Machine-learning estimates for materials that may not exist (not first-principles results)

- orthorhombic AlGaN2 (010) [wurtzite (10-10)] on tetragonal CdSnAs2 (110): ML-r²SCAN+rVV10 with HSE06 band edges valence offset (film less substrate) -1.7 eV
- C10H8Br4Cu2S8 [P21/c]: ML-HSE estimated band gap 0.8 eV
- K2GeTeO6 [P-31c], (0001) surface: ML-r²SCAN ionization energy 4.0 eV
- Y2O3 (110)/CoAl (110) interface: ML-r²SCAN+rVV10 with HSE06 band edges electron barrier 2.3 eV
- In0.4375Ga0.5625As/In0.0625Ga0.9375Sb on GaSb(001): ML-HSE06+SOC (remark: this method failed a lab check) hole barrier from the first layer into the second -0.4 eV
- bilayer CoCl2: ML-r²SCAN+rVV10 (remark: this method failed a lab check) work of separation 0.21 J/m²
- Zn0.51Al0.36Ti0.13O1.31 glass: ML-r²SCAN+rVV10 (remark: a learned potential made the glass) Young's modulus 110 GPa
- TiMnNiGe2 [I-4m2]: ML-r²SCAN energy of formation -0.4 eV/atom
- cadmium tin diarsenide [I-42d]: ML-r²SCAN+rVV10 mean linear thermal expansion at 300 K 5 ppm/K
- CaLa2Au intermetallic [P4mm]: ML-r²SCAN bulk modulus 34 GPa
- single-layer HfSe2/VTe2 interface: ML-r²SCAN+rVV10 unrelaxed work of separation 0.3 J/m²
- Dy3Cu4Mg2 intermetallic [C2/m]: ML-r²SCAN (remark: 4f levels left out) estimated band gap 0.0 eV